TiN(001) on a Ti₂N(110) (anti-rutile type) substrate / ML-r2SCAN+rVV10 (remark: this method failed a lab check) / work of interfacial separation per unit area 2.6 J m⁻²
Cs3I2Cl (P-3m1) / ML-r2SCAN+rVV10 / estimated bandgap energy 4.5 eV
Y8Mn3Ag6Te10 (P-4m2) / ML-r2SCAN+rVV10 / estimated bandgap energy 0.0 eV
tetragonal Ba₂OTe(001)/orthorhombic Ta₃N₅(110) interface / ML-r2SCAN+rVV10 with HSE06 band edges / valence band offset Ev(Ba₂OTe) − Ev(Ta₃N₅) 0.6 eV
tetragonal Cr₄RhY₅ (No. 123) / ML-r²SCAN / shear elastic modulus 33 GPa
triclinic Bi₇O₁₈Ta₃ (No. 1), interstitial Co (Coᵢ) / an ML model of the study of a defect (r2SCAN, against HSE06's band edges, with one trapped carrier's self-interaction removed) (remark: further charges may be stable) / defect formation energy E_f (EF at midgap, most favorable chemical potentials) 0.9 eV
monoclinic Fe₅Ge₂ (No. 12), (001) slab / an ML model of the study of adsorption in HSE06+D4 (starting from r2SCAN's structures) / energy of adsorption of fluorine from D4-corrected HSE06 -0.6 eV
LaPdCuGe2 (I-4m2), neutral La vacancy, La-rich / ML-r²SCAN / defect formation enthalpy ΔHf 4.8 eV
Ccce AuSn4(010) on P-4m2 CdZnTe2(001) [zincblende (100)] / ML-r2SCAN+rVV10 with HSE06 band edges (remark: this method failed a lab check) / ΦBn 0.9 eV
Co₈₂Ca₁₅Ta₃ metallic glass / ML-r²SCAN (remark: a learned potential made the glass) / formation energy 0.1 eV atom⁻¹
hexagonal BeTe (No. 186), (101̄0) slab / ML-r²SCAN / surface formation energy 0.4 J m⁻²
tetragonal AlInNa₂S₄ (No. 82) / ML-r²SCAN / estimated bandgap energy 3.2 eV
AcTeF (P63/mmc) / ML-r²SCAN / electron band mass 0.3 m_0
MoC3 (R-3m), (11-23) surface / ML-RPBE / OOH adsorption energy (RPBE) 3.0 eV
EuTiO3 (Pm-3m) / ML-r2SCAN+rVV10 / ħω_p 1.2 eV
tetragonal Sr₃Ti₂O₇(001)/cubic InP(110) interface / ML-r2SCAN+rVV10 with HSE06 band edges / valence band offset Ev(Sr₃Ti₂O₇) − Ev(InP) -2.0 eV
Mn3Fe2SiC (Cmcm), (130) surface / ML-RPBE / hydrogen adsorption energy calculated with the RPBE functional -0.6 eV
tetragonal Gd₂InPu₂ (No. 127) / ML-r²SCAN / estimated bandgap energy 0.0 eV
Al (P63/mmc), dilute Si solute / ML-r²SCAN / solution energy referenced to the solute's elemental chemical potential 0.7 eV
HfO₂/crystalline Al₃Cu interface, with 2 interfacial O atoms per nm² / ML-r²SCAN (remark: a learned potential made the glass) / unrelaxed work of separation 2.6 J m⁻²
crystalline Ni3Ru on amorphous ZrO2 with 2 O/nm² between them / ML-r²SCAN (remark: a learned potential made the glass) / unrelaxed work of separation 2.0 J m⁻²
film of B2 YAg(100) on rhombohedral Al₆Ge₅(112̄0) / ML-r2SCAN+rVV10 (remark: this method failed a lab check) / interface separation energy 2.9 J m⁻²
orthorhombic Au₂Eu (No. 74) / ML-HSE06 / estimated bandgap energy 0.0 eV
film of cubic CuCl(100) on tetragonal AlInP₂(100) [zincblende (110)] / ML-r2SCAN+rVV10 (remark: this method failed a lab check) / interface separation energy 1.1 J m⁻²
rhombohedral Ag₆Ge₃Hf₂Pt₆Y₆ (No. 146) / ML-PBEsol + spin-orbit coupling / intrinsic resistivity at 300 K 76 μΩ cm
CdZnTe2 (P3m1), Te on Zn's site / ML-DD-RSH-CAM (remark: further charges may be stable) / E(+1/0) - E_VBM 0.5 eV
amorphous Sc48Ac34Sb18 oxide / ML-HSE06 (remark: a learned potential made the glass) / estimated energy gap including band tails 4.6 eV
orthorhombic Al₂O₁₁Pb₃WZn₂ (No. 34), carriers: holes / ML-HSE06 with spin-orbit coupling where it matters, averaged at 300 K, over all directions / average hole effective mass (HSE06) 1.5 m_0
orthorhombic CN₈Ti₅V₅ (No. 25) / ML-r²SCAN / ħω_p 3.0 eV
cubic Bi₂Cs₃O₃S₆SbSr₃ (No. 198) / ML-r²SCAN / formation enthalpy -1.6 eV atom⁻¹
La2NiHfS5 (Cmc21), (021) surface / an ML model of the study of adsorption in HSE06+D4 (starting from r2SCAN's structures) / energy of adsorption of oxygen from D4-corrected HSE06 -0.3 eV
a-P₅₇Te₁₇S₂₆ / ML-r2SCAN with HSE06's shift (remark: a learned potential made the glass; this method failed a lab check) / estimated optical gap E_opt from Tauc extrapolation 1.1 eV